formula  symmetry  system  theory  remark  result
MgO–HfO2–ZrO2 glass (35 mol% MgO, 33 mol% HfO2, 32 mol% ZrO2)  -  -  ML-DFT (r2SCAN)  a learned potential made the glass  static dielectric constant 18.6
Ba6Sr3Fe2B6PdO24 (100) surface  P21  from the bulk band edges  ML-hybrid DFT (HSE06)  -  ionization potential 5.72 eV
Pd3Pb/amorphous SiO2  -  -  ML-DFT (r2SCAN)  a learned potential made the glass; this method failed a lab check  effective work function 4.32 eV
silver tetrathioarsenate  I-42m  migration of the As vacancy, ion charge: 2, path: the easiest  ML-HSE06 on a learned potential's paths  -  migration barrier 1.02 eV
PtCu2Au2  Cmmm  -  ML-DFT (r2SCAN)  -  plasma frequency 6.80 eV
La6Sc7Ni23Sn21  I4mm  -  ML-DFT (r2SCAN)  -  plasma frequency 2.32 eV
Be4Al2Zn2InCu3Te12  Fmm2  -  ML-G0W0 with spin-orbit coupling  -  estimated band gap 1.64 eV
Lu2PtAs2  R-3m  -  ML-hybrid DFT (HSE06)  -  estimated band gap 0.00 eV
PbO–La2O3–Nb2O5 glass (67.5 mol% PbO, 20.5 mol% La2O3, 11.9 mol% Nb2O5)  -  -  ML-r²SCAN+rVV10  a learned potential made the glass  density 7.01 g/cm³
K2SnAsPPbS8  Pmm2  -  ML-r²SCAN+rVV10  -  hole mass 1.88 m_e
SiO2–MgO–TiO2 glass (54 mol% SiO2, 39 mol% MgO, 7 mol% TiO2)  -  -  ML-hybrid DFT (HSE06)  a learned potential made the glass  estimated gap with tail states 4.60 eV
Ti2Pt3In2  R-3m  -  ML-DFT (r2SCAN)  -  plasma frequency 2.66 eV
Ba2Mg5Cu2Ag5  Imm2  -  ML-DFT (r2SCAN)  -  plasma frequency 4.17 eV
amorphous In58Ga28Ag14 oxide  -  -  ML-r²SCAN+rVV10  a learned potential made the glass  formation energy -1.74 eV/atom
ScTaO4  C2/c  Sc and Ta on each other's sites, charge: 0  ML-DFT (r2SCAN)  -  energy to exchange two nearby atoms 1.33 eV
Zr62Si33C5 glass (at.%, mass density 3.254 g cm⁻³)  -  -  ML-r²SCAN+rVV10  a learned potential made the glass  formation energy -0.21 eV/atom